Sr₀.₉₂Ni₄Sb₄.₆Ge₇.₄'s ML-estimated v_T is 2.71 km/s.

Cu₃C (RT): ML-estimated transverse sound velocity = 2.73 km·s⁻¹

ML-estimated v_T [La₆CdSn₂S₁₄] = 2.4 mm/μs